Surrogate-model predictions

With estimated r2SCAN+rVV10, we obtain for Fm-3m Au(111) on Pnma ThS2(001) (remark: this method failed a lab check: work of separation) a work of separation of 1 J/m².
With estimated r2SCAN+rVV10, we obtain for LiRhO2(10-14) on top of Te(10-10) a work of separation of 1 J/m².
Calculations on ScAl3(100) on top of NdS(100) with estimated r2SCAN+rVV10 yield a work of separation of 1.7 J/m².
With estimated r2SCAN+rVV10, we obtain for P63/mmc Hf(10-11) on I4/mmm Pa(101) a work of separation of 3.6 J/m².
With estimated r2SCAN+rVV10, we obtain for B-ended ScB2(11−21) (aluminium diboride type) with an Al(001) overlayer (remark: this method has passed no lab check, and failed one on pairs that react) a work of separation of 2.9 J/m².
With estimated r2SCAN+rVV10, we obtain for CdF2(110) on top of BaWO4(001) a work of separation of 0.8 J/m².
With estimated r2SCAN+rVV10, we obtain for HfIr3(111) on top of LaRh(001) a work of separation of 3.2 J/m².
With estimated r2SCAN+rVV10, we obtain for CoPt(001) on top of Ta2Ni(110) a work of separation of 5.4 J/m².
With estimated r2SCAN+rVV10, we obtain for ZrSi2(001) (C49 type) with a CuPd(110) overlayer (remark: this method has passed no lab check, and failed one on pairs that react) a work of separation of 3.5 J/m².
With estimated r2SCAN+rVV10, we obtain for hexagonal Co(10-10) on top of NbC(100) a work of separation of 2.9 J/m².
Calculations on YSb(100) on top of Ba2Nb5O9(001) with estimated r2SCAN+rVV10 yield a work of separation of 1.3 J/m².
Calculations on P-3m1 Ni2In3(10-10) on Fd-3m HfMo2(110) with estimated r2SCAN+rVV10 yield a work of separation of 3.7 J/m².